Surrogate-model predictions

formula & space group & case & method & E$_{bind}$ (positive if bound) for neutral pair from neutral constituents [eV] \\
\hline
monoclinic HfO2 & P21/c & P on Hf's site next to Sr on Hf's site & ML-predicted HSE & 4.25 \\